Values estimated by a neural network for materials that may not exist (not simulated directly).

When the Nd2Zn2O5/4H-SiC heterojunction is calculated with ML-r2SCAN with hybrid band edges (remark: a learned potential made the glass; this method failed a lab check; 4f levels left out), the electron barrier is -0.83 eV.

When PdK2SiTe4 [I4/mcm] is calculated with ML-r2SCAN+rVV10, the mean electron mass is 0.42 electron masses.

We ran ML-r2SCAN+rVV10 on C15H9I2NO3 [P-1] and found that its hole mass is 5.8 m_e.

When CrAg3Te2 [P-3m1] is calculated with ML-r2SCAN, the bulk modulus is 61 GPa.

When GdK2Br5 [Pnma] is calculated with ML-r2SCAN, the mean electron mass is 31 electron masses.

When amorphous Al60Si40 oxynitride with 28% N is calculated with ML-r2SCAN with HSE06's shift (remark: a learned potential made the glass; this method failed a lab check), the estimated Tauc gap is 5.29 eV.

We ran ML-r2SCAN on Pt3Ir3Zr10 [P-62m] and found that its estimated band gap is 0.00 eV.

When Ta(110) in contact with W-ended WC(0001) is calculated with ML-r2SCAN+rVV10 (remark: this method failed a lab check), the work of separation is 5.60 J/m².

We ran ML-r2SCAN+rVV10 on a film of CaSc2O4(100) on MgGeN2(010) (remark: this method failed a lab check) and found that its work of separation is 1.38 J/m².

When BeK2Se2 [Ibam] is calculated with ML-r2SCAN+rVV10, the hole mass is 1.74 m_e.

We ran ML-HSE06 on the (11-20) surface plane of Cr3In2O12 [R-3] (from the bulk band edges) and found that its ionization potential is 10.22 eV.

When P63/mmc Ti(10-10) on R-3m NiBr2(0001) is calculated with ML-r2SCAN+rVV10 with HSE06 band edges (remark: this method failed a lab check), the electron barrier is 1.07 eV.

We ran ML-r2SCAN+rVV10 on Y3SCl3 [R-3] and found that its energy of formation is -2.24 eV per atom.

When substitutional copper on the aluminum site in Al2Te5 [C2/m] is calculated with an ML model of the study of a defect (r2SCAN, against HSE06's band edges, with one trapped carrier's self-interaction removed) (remark: further charges may be stable), the defect's formation energy in mid-gap, under the growth that favours it is 0.34 eV.

When the KNdS2(10-14)/SrTiO3(110) interface is calculated with ML-r2SCAN+rVV10 with HSE06 band edges (remark: 4f levels left out), the valence offset (film less substrate) is 1.81 eV.

When Al2Li15N2 [P3m1] is calculated with ML-r2SCAN, the estimated band gap is 0.00 eV.

We ran ML-HSE06 with spin–orbit coupling on Al0.125Ga0.875As0.8125Sb0.1875/In0.4375Al0.375Ga0.1875As on AlAs(001) (remark: this method failed a lab check) and found that its electron barrier from the first layer into the second is -0.11 eV.

We ran an ML model of the study of a defect (r2SCAN+rVV10, against HSE06's band edges) on zinc at an interstitial site in SnCdCs2Se2S2 [C2] (remark: further charges may be stable) and found that its defect's formation energy in mid-gap, under the growth that favours it is 1.75 eV.

We ran ML-r2SCAN+rVV10 on a film of SrHCl(001) on Ag2ZnSnS4(103) (remark: this method failed a lab check) and found that its work of separation is 0.30 J/m².

When NbPd3(001) deposited on Bi2Se3O10(110) is calculated with ML-r2SCAN+rVV10 with HSE06 band edges (remark: this method failed a lab check), the electron barrier is 1.48 eV.

We ran ML-HSE06 on V2Mg2O7 [R-3m] and found that its electronic permittivity is 3.46.

When Ni in Rh at 900 K is calculated with ML-r2SCAN, the free energy of segregation to grain boundaries is -0.21 eV.

We ran ML-r2SCAN, quasi-harmonic to first order on RuMg3O5 [Imma] and found that its mean linear thermal expansion at 300 K by r2SCAN is 6.9 10⁻⁶/K.

When WTl4O5 [P4/n] is calculated with ML-r2SCAN, the static permittivity is 22.5.

We ran ML-r2SCAN+rVV10 on amorphous Ta0.78S0.14In0.08 (remark: a learned potential made the glass) and found that its formation energy is -0.10 eV/atom.

We ran ML-r2SCAN on GaTlLaNaKF9 [P-1] and found that its hole mass is 5.4 m_e.

When TiV2C [Cmmm] is calculated with ML-r2SCAN, the energy of formation is -0.43 eV per atom.

We ran ML-r2SCAN+rVV10 on the (10-11) surface plane of CdMgTe2 [P3m1] and found that its surface energy is 0.48 J/m².

We ran ML-r2SCAN on Ba2La4Ni3Ir4Pd2 [P4/nmm] and found that its estimated band gap is 0.00 eV.

When Ta/W site exchange in TaW7 [Im-3m] (charge: 0) is calculated with ML-r2SCAN, the energy to exchange two nearby atoms is -0.05 eV.

We ran ML-r2SCAN+rVV10 on VAgAs2Se6 [P1] and found that its hole mass is 1.43 m_e.

We ran ML-r2SCAN on Bi3In3Cr10 [Fmm2] and found that its energy of formation is 0.16 eV per atom.